Estimated by a model fitted to DFT

## TiO2 in I41/amd, Si migration by the interstitial mechanism, anatase, charge 0
ML-predicted r2SCAN results
kinetic barrier to long-range diffusion: 1.07 eV